ML-r²SCAN predicts that CaSc2Pd3 in P4/mmm has a 44 component of the elastic stiffness tensor in Voigt notation of 32 GPa.

ML-r²SCAN+U predicts that CaNi2(PO4)2 in R-3 has a 44 component of the elastic stiffness tensor in Voigt notation of 49 GPa.

ML-r²SCAN gives AuAl2 in I4/mmm, tetragonal a 44 component of the elastic stiffness tensor in Voigt notation of 56 GPa.

ML-r²SCAN+rVV10 gives LiY5Pa8S23 in Cmcm a 44 component of the elastic stiffness tensor in Voigt notation of 33 GPa.

ML-r²SCAN predicts that Y2NiZn3 in R-3m has a 44 component of the elastic stiffness tensor in Voigt notation of 40 GPa.

ML-r²SCAN gives GaMnP in P4/nmm, tetragonal a 44 component of the elastic stiffness tensor in Voigt notation of 46 GPa.

ML-r²SCAN gives Cu2CoPd9 in Cmm2, orthorhombic a 44 component of the elastic stiffness tensor in Voigt notation of 77 GPa.

ML-r²SCAN gives RhCr3P4 in Pm, monoclinic a 44 component of the elastic stiffness tensor in Voigt notation of 106 GPa.